Machine-learning estimates for materials that may not exist

[ML-DFT-r2SCAN] GaPt/amorphous Al₂O₃ (remark: a learned potential made the glass; this method failed a lab check): effective workfunction Φ_eff = 4.3 eV
[ML-DFT-r2SCAN] Bi₃Pd/amorphous HfSiO₄ (remark: a learned potential made the glass; this method failed a lab check): effective workfunction Φ_eff = 4.4 eV
[ML-DFT-r2SCAN] crystalline Mo3TaN4 on amorphous HfSiO4 (remark: a learned potential made the glass; this method failed a lab check): effective workfunction Φ_eff = 4.1 eV
[ML-DFT-r2SCAN] Au₃Ba/amorphous HfO₂, with 7 interfacial O atoms per nm² (remark: a learned potential made the glass; this method failed a lab check): effective workfunction Φ_eff = 4.7 eV
[ML-DFT-r2SCAN] IrSi/amorphous SiO₂ (remark: a learned potential made the glass; this method failed a lab check): effective workfunction Φ_eff = 4.4 eV
[ML-DFT-r2SCAN] Sr₃Ti/amorphous SiO₂ (remark: a learned potential made the glass; this method failed a lab check): effective workfunction Φ_eff = 2.9 eV
[ML-DFT-r2SCAN] Sb₃Ta/amorphous HfO₂, with 2 interfacial O atoms per nm² (remark: a learned potential made the glass; this method failed a lab check): effective workfunction Φ_eff = 4.7 eV
[ML-DFT-r2SCAN] IrMo on amorphous ZrO2 with 2 O/nm² between them (remark: a learned potential made the glass; this method failed a lab check): effective workfunction Φ_eff = 4.5 eV